Estimates for ideal, clean interfaces

{"formula": "ScGe₂(010) on top of Sr₃Sn₂O₇(100)", "xc": "ML-estimated r2SCAN+rVV10", "remark": "this method failed a lab check: work of separation", "work of separation [J/m²]": 1.04}
{"formula": "YCu₅(0001) on top of K₃As(0001)", "xc": "ML-estimated r2SCAN+rVV10", "remark": "this method failed a lab check: work of separation", "work of separation [J/m²]": 0.74}
{"formula": "Bi₂GeTe₄(0001) on top of Bi₂O₂Se(103)", "xc": "ML-estimated r2SCAN+rVV10", "work of separation [J/m²]": 0.35}
{"formula": "Im-3m Ta(110) on Fm-3m KH(110)", "xc": "ML-estimated r2SCAN+rVV10", "remark": "this method failed a lab check: work of separation", "work of separation [J/m²]": 1.12}
{"formula": "P63/mmc Cd(10-10) on Aem2 Ta3S2(010)", "xc": "ML-estimated r2SCAN+rVV10", "work of separation [J/m²]": 0.51}
{"formula": "P42/nmc ZrO2(100) on Pbca HfO2(010)", "xc": "ML-estimated r2SCAN+rVV10", "work of separation [J/m²]": 2.09}
{"formula": "Sr₃SnO(110) on top of Nb₅Te₄(100)", "xc": "ML-estimated r2SCAN+rVV10", "work of separation [J/m²]": 0.49}
{"formula": "In(001) on top of TlInSe₂(110)", "xc": "ML-estimated r2SCAN+rVV10", "remark": "this method failed a lab check: work of separation", "work of separation [J/m²]": 0.68}
{"formula": "Im-3m V(111) on R-3m Pt2Te3(0001)", "xc": "ML-estimated r2SCAN+rVV10", "work of separation [J/m²]": 2.94}
{"formula": "Fm-3m Cs2SnCl6(100) on Fm-3m SrTe(100)", "xc": "ML-estimated r2SCAN+rVV10", "work of separation [J/m²]": 0.19}
{"formula": "TiGa₃(112) on top of NiSi(001)", "xc": "ML-estimated r2SCAN+rVV10", "work of separation [J/m²]": 2.74}
{"formula": "Fm-3m ScSb(100) on P6/mmm YCo5(0001)", "xc": "ML-estimated r2SCAN+rVV10", "work of separation [J/m²]": 2.58}